Approximate values from a learned model (not calculations):

When InY4N5 in C2/m, monoclinic is calculated with ML-DFT (r2SCAN), the electron polaron binding energy Ep is 64 meV. When In2IrO5 in Pnnm is calculated with ML-DFT (r2SCAN), the electron polaron binding energy Ep is 88 meV. When Cu3GeLaTe4 in P-43m, cubic is calculated with ML-DFT (r2SCAN), the electron polaron binding energy Ep is 7 meV. When Y2Pb2O2S3 in C2/m, monoclinic is calculated with ML-r²SCAN+rVV10 and r²SCAN, the electron polaron binding energy Ep is 75 meV. We ran ML-r²SCAN+rVV10 and r²SCAN on RaAgAs in P63/mmc and found that its electron polaron binding energy Ep is 4 meV. When Sc4Se3S3 in P213 is calculated with ML-r²SCAN+rVV10 and r²SCAN, the electron polaron binding energy Ep is 62 meV. We ran ML-r²SCAN+rVV10 and r²SCAN on MgAc4Te7 in P-3m1, trigonal and found that its electron polaron binding energy Ep is 27 meV. We ran ML-DFT (r2SCAN) on ZrBaGe2O7 in C2, monoclinic and found that its electron polaron binding energy Ep is 143 meV. When Al3TlCaO7 in Pc, monoclinic is calculated with ML-DFT (r2SCAN), the electron polaron binding energy Ep is 139 meV. When chalcopyrite BeGeAs2 is calculated with ML-DFT (r2SCAN), the electron polaron binding energy Ep is 2 meV. When K3LiGe4 in Pnma is calculated with ML-DFT (r2SCAN), the electron polaron binding energy Ep is 25 meV. We ran ML-DFT (r2SCAN) on Ti3CaSrO8 in Cmmm, orthorhombic and found that its electron polaron binding energy Ep is 185 meV. When Li2PO3F in Pnma, orthorhombic is calculated with ML-DFT (r2SCAN), the electron polaron binding energy Ep is 214 meV. We ran ML-r²SCAN+rVV10 and r²SCAN on BiAuBa2 in Fm-3m, cubic and found that its electron polaron binding energy Ep is 3 meV. We ran ML-DFT (r2SCAN) on scandium(III) formate in R3m, rhombohedral and found that its electron polaron binding energy Ep is 263 meV. When CoIO4Mg in Cc, monoclinic is calculated with ML-r²SCAN+rVV10 and r²SCAN, the electron polaron binding energy Ep is 161 meV.